Estimated by a model fitted to DFT

compound & functional & work of separation (WoS) [J/m2] \\
\hline
Si(110) (Fd-3m) on top of BaF2(111) (Fm-3m) & estimated r2SCAN+rVV10 & 0.84 \\